Estimates for ideal, clean interfaces

* cubic Tl₂PtCl₆ (110) on cubic MgTe₂ (110): ML-estimated r2SCAN+rVV10 ideal work of separation (W_sep) 0.46 J/m²
* hexagonal TaS₂ (0001) on trigonal GaAsO₄ (0001): ML-estimated r2SCAN+rVV10 (remark: this method failed a lab check: work of separation) ideal work of separation (W_sep) 0.35 J/m²
* tetragonal HfO₂ (001) on hexagonal CdSe (101̄0): ML-estimated r2SCAN+rVV10 ideal work of separation (W_sep) 0.81 J/m²
* monoclinic ScNbO₄ (110) on orthorhombic ScAlO₃ (100): ML-estimated r2SCAN+rVV10 ideal work of separation (W_sep) 1.78 J/m²
* fcc Al (100) on cubic MgSe₂ (110): ML-estimated r2SCAN+rVV10 (remark: this method failed a lab check: work of separation) ideal work of separation (W_sep) 1.01 J/m²
* tetragonal ZnCN₂ (110) on cubic KMgF₃ (110): ML-estimated r2SCAN+rVV10 ideal work of separation (W_sep) 0.56 J/m²
* hexagonal NbAu₂ (101̄1) on cubic MgTe₂ (110): ML-estimated r2SCAN+rVV10 (remark: this method failed a lab check: work of separation) ideal work of separation (W_sep) 1.59 J/m²
* cubic Pd₃Sn (100) on cubic SrTl (110): ML-estimated r2SCAN+rVV10 ideal work of separation (W_sep) 2.67 J/m²